ML-DFT-r2SCAN predicts that Cu10 Hf3 In1 Pt13 Ti1 [F4̄3m] has a cell volume per atom of 14.5 Å^3/atom. ML-r2SCAN shifted to the HSE06 gap predicts that Br8 Li3 Rb5 [R3̄m] has a limiting efficiency of a 0.5-micrometre-thick solar cell based on the direct absorption spectrum of 0.0 %. ML-DFT-r2SCAN predicts that Hf4 Si3 [I4̄3d] has a calculated density of 10.4 g/cm^3. ML-DFT-r2SCAN predicts that Co1 O8 Ti3 [P6₃mc] (evaluated at temperature T = 300 K) has a κL of 6.2 W/m·K. ML-DFT-r2SCAN predicts that B6 Fe21 Nb2 [Fm3̄m] has a current spin polarisation P of 52 %. ML-DFT-r2SCAN gives B6 Pd2 Sc1 V1 [Cmcm] an interband contribution to ε2 at 1 eV of 32.7. ML-DFT-r2SCAN gives Hf2 Pd1 Rh1 [Fm3̄m] a Pugh's ductility index (B/G) of 6.08. ML-DFT-HSE06 gives Bi1 S6 Tb1 Y2 [Ibam] (remark: 4f levels left out) a predicted band gap in the presence of spin-orbit coupling of 2.04 eV.